Estimated by a model fitted to DFT

ML-hybrid DFT (HSE06) run on cubic ZnS, native S interstitial complexed with a Ti substitutional on Zn (S_i–Ti_Zn) finished: E_bind for (Ti_Zn-S_i)^{0} from Ti_Zn^{0} + S_i^{0} (positive if bound) = 1.04 eV
ML-hybrid DFT (HSE06) run on zinc-blende InP [F-43m], Na in an interstitial position complexed with a S substitutional on P (Na_i–S_P) finished: E_bind for (S_P-Na_i)^{2+} from S_P^{1+} + Na_i^{1+} (positive if bound) = -0.42 eV
ML-hybrid DFT (HSE06) run on diamond-cubic Ge [Fd-3m], Bi on Ge's site next to interstitial C finished: E_bind for p-type limit, EF = Ev (positive if bound) = 0.19 eV
ML-predicted hybrid DFT (HSE06) run on bixbyite In2O3 [Ia-3], Zr substitutional on In complexed with a Fe substitutional on In (Zr_In–Fe_In) finished: E_bind for neutral defects (positive if bound) = 0.66 eV
ML-predicted hybrid DFT (HSE06) run on m-ZrO2, F in an interstitial position complexed with a vacant O site (F_i–Va_O) finished: E_bind for (Va_O-F_i)^{2+} from Va_O^{2+} + F_i^{0} (positive if bound) = 0.87 eV
surrogate hybrid DFT (HSE06) run on zinc-blende AlAs [F-43m], Ga substitutional on Al complexed with an Ag substitutional on Al (Ga_Al–Ag_Al) finished: E_bind for (Ag_Al-Ga_Al)^{2-} from Ag_Al^{2-} + Ga_Al^{0} (positive if bound) = 0 eV
ML-hybrid DFT (HSE06) run on ordered Hf0.5Zr0.5O2 [Pc], Ga substitutional on Zr complexed with a Ca substitutional on Zr (Ga_Zr–Ca_Zr), an ordered alloy finished: E_bind for (Ca_Zr-Ga_Zr)^{1+} from Ca_Zr^{0} + Ga_Zr^{1+} (positive if bound) = 1.13 eV
surrogate hybrid DFT (HSE06) run on rutile GeO2 [P42/mnm], B on Ge's site next to Sc on Ge's site finished: E_bind for neutral defects (positive if bound) = 1.26 eV